Q: What does an ML model of a learned potential give for amorphous S-As-Si-Ga (21 at.% As, 14 at.% Si and 10 at.% Ga, balance S)?
A: The ρ is 2.65 g/cm3.